Nd3AgSnS7 in P63 by ML-r2SCAN meta-GGA (remark: without LO-TO splitting) => maximum zone-center phonon frequency (no LO-TO splitting) 387 cm⁻¹
K₃Ac(BO₃)₂ in P3̄m1 by ML-r2SCAN meta-GGA (remark: without LO-TO splitting) => maximum zone-center phonon frequency (no LO-TO splitting) 1280 cm⁻¹
Na3BiMg2O6 in C2/m by ML-r2SCAN meta-GGA (remark: without LO-TO splitting) => maximum zone-center phonon frequency (no LO-TO splitting) 566 cm⁻¹
DyZrNS₂ in C2/m by ML-r2SCANh (remark: without LO-TO splitting) => maximum zone-center phonon frequency (no LO-TO splitting) 669 cm⁻¹
MoO₂(OH)₂ in Cmce by ML-r2SCAN+rVV10 (remark: without LO-TO splitting) => maximum zone-center phonon frequency (no LO-TO splitting) 3463 cm⁻¹
Ti₆V₉Bi₃As₂O₃₀ in P1̄ by ML-r2SCAN+U (remark: without LO-TO splitting) => maximum zone-center phonon frequency (no LO-TO splitting) 803 cm⁻¹
Ni₂MnO₄ in Cmmm by ML-r2SCAN+U (remark: without LO-TO splitting) => maximum zone-center phonon frequency (no LO-TO splitting) 627 cm⁻¹
holmium oxytelluride (Ho₂O₂Te) in I4/mmm by ML-HSE06 hybrid DFT (remark: without LO-TO splitting) => maximum zone-center phonon frequency (no LO-TO splitting) 533 cm⁻¹
LaAs3O9 in C2221 by ML-r2SCAN meta-GGA (remark: without LO-TO splitting) => maximum zone-center phonon frequency (no LO-TO splitting) 987 cm⁻¹
ZnIn₃AsSe₄ in P1 by ML-r2SCAN+rVV10 (remark: without LO-TO splitting) => maximum zone-center phonon frequency (no LO-TO splitting) 238 cm⁻¹
YNi2TaO6 in R3 by ML-r2SCAN+U (remark: without LO-TO splitting) => maximum zone-center phonon frequency (no LO-TO splitting) 768 cm⁻¹
Cs2Mg3Nb6P2O24 in C2/m by ML-r2SCAN meta-GGA (remark: without LO-TO splitting) => maximum zone-center phonon frequency (no LO-TO splitting) 1126 cm⁻¹
Cs₂AgLuF₆ in I4/m by ML-HSE06 hybrid DFT (remark: without LO-TO splitting) => maximum zone-center phonon frequency (no LO-TO splitting) 493 cm⁻¹
CrMoF₇ in C222₁ by ML-r2SCAN+U (remark: without LO-TO splitting) => maximum zone-center phonon frequency (no LO-TO splitting) 704 cm⁻¹
K₃HS₃ in P2₁/m by ML-r2SCAN meta-GGA (remark: without LO-TO splitting) => maximum zone-center phonon frequency (no LO-TO splitting) 1935 cm⁻¹
La₂Nd₄Ti₉O₂₇ in P3̄m1 by ML-r2SCAN meta-GGA (remark: without LO-TO splitting) => maximum zone-center phonon frequency (no LO-TO splitting) 816 cm⁻¹
InSn₂Hg₂BiSe₁₁ in Cmc2₁ by ML-r2SCAN+rVV10 (remark: without LO-TO splitting) => maximum zone-center phonon frequency (no LO-TO splitting) 254 cm⁻¹
C₃H₉BF₃P in P2₁/m by ML-r2SCAN+rVV10 (remark: without LO-TO splitting) => maximum zone-center phonon frequency (no LO-TO splitting) 3212 cm⁻¹
La4N3As in P-43m by ML-r2SCAN+rVV10 (remark: without LO-TO splitting) => maximum zone-center phonon frequency (no LO-TO splitting) 416 cm⁻¹
BaSr₃In₈O₁₆ in Fd3̄m by ML-r2SCAN meta-GGA (remark: without LO-TO splitting) => maximum zone-center phonon frequency (no LO-TO splitting) 621 cm⁻¹
TeAu₄SeI₁₂ in C2/c by ML-r2SCAN+rVV10 (remark: without LO-TO splitting) => maximum zone-center phonon frequency (no LO-TO splitting) 196 cm⁻¹
Pt₂Ca₃ in P6₃/mmc by ML-r2SCAN meta-GGA (remark: without LO-TO splitting) => maximum zone-center phonon frequency (no LO-TO splitting) 228 cm⁻¹
Sr₂SnTe₃ in Immm by ML-r2SCAN meta-GGA (remark: without LO-TO splitting) => maximum zone-center phonon frequency (no LO-TO splitting) 134 cm⁻¹
Li₂MgGeTe₄ in I4̄ by ML-r2SCANh (remark: without LO-TO splitting) => maximum zone-center phonon frequency (no LO-TO splitting) 325 cm⁻¹